compound, space group, theory, remark, predicted energy gap [eV]
La2InN3, #15, ML-evGW0, -, 2.74
Cu2MgSnTe4, I-42m, ML-hybrid DFT (HSE06), -, 0.89
CuBeP, #166, ML-hybrid DFT (HSE06), -, 0.22
C10H7Cl2NO, P-1, ML-GW (G₀W₀@r2SCAN), -, 5.11
double perovskite Sr2NdSbO6, -, ML-hybrid DFT (HSE06), 4f levels left out, 5.57
DyCuO2, #166, ML-hybrid DFT (HSE06), 4f levels left out, 3.95
NiGeO2, #14, ML-hybrid DFT (HSE06), -, 3.10
Cs7MgAl2Sb2P3, P-1, ML-hybrid DFT (HSE06), -, 1.59
Na10CaSn12, I-43m, ML-HSE06 with spin-orbit coupling, -, 0.93
RbSc(SO4)2, #147, ML-hybrid DFT (HSE06), -, 6.67
Pu2MnV3I4O18, #2, ML-hybrid DFT (HSE06), -, 1.94
Fe2Ga4Al, #127, ML-hybrid DFT (HSE06), -, 0.00
EuPtF7, #14, ML-hybrid DFT (HSE06), -, 3.10
Li2Sn(BO3)2, #147, ML-hybrid DFT (HSE06), -, 5.74
Np2Ta17S17, Pnma, ML-hybrid DFT (HSE06), -, 0.00
BaSc2S4, Cmcm, ML-hybrid DFT (HSE06), -, 1.77
Cs2KDy2BiSe6, #166, ML-GW (G₀W₀@r2SCAN), 4f levels left out, 3.12
In2Pd2CoSb, #14, ML-hybrid DFT (HSE06), -, 0.00
Au8SeS7O4, Pna21, ML-hybrid DFT (HSE06), -, 1.81
LiCd2InS4, #1, ML-GW (G₀W₀@r2SCAN), -, 3.13
K2TlInTe4, #121, ML-HSE06 with spin-orbit coupling, -, 0.95
AgCuZnGeS4, I-4, ML-hybrid DFT (HSE06), -, 1.85
Sr3CoGe2O9, P213, ML-hybrid DFT (HSE06), -, 2.42
MgCrPdO6, P42nm, ML-hybrid DFT (HSE06), -, 1.23